Surrogate-model predictions

{"formula": "α-quartz GeO2", "sg": "P3121", "case": "P atom occupying a Ge site paired with a Cr atom at an interstitial site", "xc": "ML-predicted HSE06", "remark": "shallow levels aren't counted", "ε(+1/0) above the valence band maximum [eV]": 4.6}
{"formula": "InGaZnO4", "sg": "P2/m", "case": "first-neighbour pair formed by Al substituting for Ga and S occupying one O site, an ordered alloy", "xc": "ML-HSE06", "energy gain upon Al_Ga(0) + S_O(+4) → Al_Ga–S_O(+4) [eV]": 0.13}
{"formula": "4H-SiC", "sg": "P63mc", "case": "F substituting for C paired with F replacing a C atom", "xc": "ML-predicted HSE06", "neutral complex dissociation energy [eV]": 2.36}
{"formula": "GaAs", "case": "interstitial Hf in the +2 charge state, zinc-blende", "xc": "ML-predicted HSE06", "hopping barrier for long-range diffusion [eV]": 1.71}
{"formula": "rock-salt MgO", "case": "C_i interstitial next to a Ni_i interstitial", "xc": "ML-HSE06", "remark": "shallow levels aren't counted", "+3/+2 thermodynamic level (from VBM) [eV]": 1.66}
{"formula": "ZrO2", "sg": "P21/c", "case": "+3 state of interstitial Ti, monoclinic", "xc": "ML-estimated r2SCAN", "long-range migration barrier [eV]": 2.41}
{"formula": "β-Ga2O3", "sg": "C2/m", "case": "Te_O-Li_i complex", "xc": "ML-predicted HSE06", "binding energy (attraction positive) for Te_O(0) + Li_i(+1) → Te_O–Li_i(+1) [eV]": 0.2}
{"formula": "beta-Si3N4", "sg": "P63/m", "case": "one Al atom in place of a host Si atom as a nearest neighbour of one Mn atom in an interstitial position", "xc": "ML-estimated HSE06", "complex binding energy, Al_Si(0) + Mn_i(+2) → Al_Si–Mn_i(+2) [eV]": 1.8}
{"formula": "CdTe", "sg": "F-43m", "case": "substitutional Sr on the Cd sublattice diffusing with a Cd vacancy in the -2 charge state, zinc-blende", "xc": "ML-predicted r2SCAN", "migration energy [eV]": 1.5}
{"formula": "monoclinic HfO2", "sg": "P21/c", "case": "Li interstitial with the F interstitial as its nearest neighbour", "xc": "ML-predicted HSE06", "charge-conserving binding energy for F_i(-1) + Li_i(-1) → F_i–Li_i(-2) [eV]": 0.16}
{"formula": "3C-GaP", "case": "extra Cu atom between lattice sites with the Mg_Ga substitutional defect as its nearest neighbour", "xc": "ML-predicted HSE06", "complex binding energy for total charge 0 [eV]": 0.61}
{"formula": "wurtzite GaN", "sg": "P63mc", "case": "one Na atom in place of a host Ga atom paired with one F atom in place of a host N atom at nearest-neighbour distance", "xc": "estimated HSE06", "binding energy in the neutral charge state [eV]": 6.68}
{"formula": "AlN", "sg": "P63mc", "case": "Lu migration by the vacancy mechanism, wurtzite, on Al's site, paired with a vacancy of Al, charge -3", "xc": "ML-estimated HSE06", "long-range migration barrier [eV]": 2.84}
{"formula": "theta-Al2O3", "sg": "C2/m", "case": "Fe_Al-N_O pair", "xc": "surrogate HSE06", "binding energy (attraction positive) for Fe_Al(+1) + N_O(+2) → Fe_Al–N_O(+3) [eV]": 0.16}
{"formula": "HfZrO4", "sg": "Pc", "case": "one Mg atom in place of a host Hf atom immediately neighbouring substitutional Li on the Hf site, an ordered alloy", "xc": "ML-estimated HSE06", "remark": "shallow levels aren't counted", "ε(-3/-5) − E_V [eV]": 2.19}
{"formula": "rutile (TiO2)", "case": "one Ca atom in place of a host Ti atom and one Ba atom in place of a host Ti atom on neighbouring sites", "xc": "ML-predicted HSE06", "binding energy at E_F = mid-gap [eV]": -0.1}